1. ThAgKS₃ in Cmcm, at T = 300 K: ML-r2SCAN+rVV10 lattice thermal conductivity κ_pure of isotopically pure material 1.67 W m-1 K-1